Rough figures, taken from calculations and perturbed at random

- Ga1 In1 O4 Zn1 in P2/m, Hf substitutional on In complexed with an interstitial H atom, ordered arrangement of the alloy atoms: approximate HSE06 pair binding energy for Hf_{In}^+1 + H_{i}^+1 → (Hf_{In}–H_{i})^+2 (positive if bound) -0.1 eV
- fluorite-type CaF2 in Fm-3m, O_{i} migration, charge state 0: approximate r2SCAN 3D migration barrier 0.96 eV
- wurtzite AlN, Mg substitutional on Al complexed with a Zn substitutional on Al: approximate HSE06 donor level (+1/0) above E_v 0.22 eV
- bixbyite Y2O3, Al substitutional on Y complexed with a Si substitutional on Y: approximate HSE06 (remark: some electrons of Al_Y–Si_Y(-2) may be the host's own) double acceptor level (-1/-2) above E_v 5.22 eV
- monoclinic HfO2 in P21/c, W on Hf's site next to interstitial H: approximate HSE06 pair binding energy for Fermi level at the host's own trapped hole's level (positive if bound) 0.02 eV
- tetragonal SnO in P4/nmm, K_{i} migration, charge state +1: approximate HSE06 migration energy barrier E_m parallel to the (0 0 1) plane 1.17 eV
- 2H-WSe2 in P63/mmc, vacancy of W next to interstitial H: approximate HSE06 pair binding energy for E_F at the CBM (positive if bound) 1.92 eV
- alpha-quartz SiO2 in P3221, S substitutional on O complexed with an O interstitial: approximate HSE06 transition level (0/-2) above E_v 5.07 eV
- zinc blende InP in F-43m, Mg_{i} migration, charge state +2: approximate HSE06 3D migration barrier 0.88 eV
- GaAs in F-43m, N migration by the vacancy mechanism, zinc-blende, on As's site, paired with a vacancy of As, charge +1: approximate r2SCAN 3D migration barrier 2.71 eV
- A-type La2O3, C substitutional on La: approximate HSE06 (remark: C_La(-5) may not be converged; C_La can rearrange into a lower defect; the host may rearrange around C_La(-5); the host may rearrange around C_La(-4)) transition level (-4/-5) above E_v 4.35 eV
- monoclinic Ga2O3, Al substitutional on Ga complexed with a S substitutional on O: approximate HSE06 transition level (+2/0) above E_v 1.82 eV
- tungstenite (WS2) in P63/mmc, Mo substitutional on W complexed with an interstitial H atom: approximate HSE06 pair binding energy for neutral defects (positive if bound) 0.22 eV
- Si2N2O in Cmc21, C on N's site next to N on O's site: approximate HSE06 pair binding energy for C_{N}^0 + N_{O}^0 → (C_{N}–N_{O})^0 (positive if bound) 0.48 eV
- 4H-SiC in P63mc, B on Si's site next to O on C's site: approximate HSE06 pair binding energy for E_F at midgap (positive if bound) 2.76 eV
- alpha-Al2O3, N substitutional on O complexed with a N substitutional on O: approximate HSE06 double acceptor level (-1/-2) above E_v 4.32 eV